Surrogate-model predictions for materials that may not exist (not first-principles results):

MnFe2Ga3 (C2/m)
functional: ML-r²SCAN
resistivity times mean free path along best axis: 19.3 ×10⁻¹⁶ Ω m²